Estimated by a model fitted to DFT

At the ML-r2SCAN+rVV10 level, Pm-3m NiAl (110) covered by P6₃/mmc Tc (10-10) shows a work of separation of 3.88 J m⁻².
At the ML-r2SCAN+rVV10 level, Pnma CaTiO₃ (001) covered by I-42d ZnGeP₂ (110) shows a work of separation of 1.04 J m⁻².